- Ba2SnO2 in I4/mmm, #139, (Ba_Sn + Sn_Ba) defect complex, charge: 0: ML-r2SCAN formation energy of a close antisite pair 4.0 eV
- MgZrO3 in P21/c, Mg and Zr on each other's sites, charge: 0: ML-r2SCAN formation energy of a close antisite pair 1.0 eV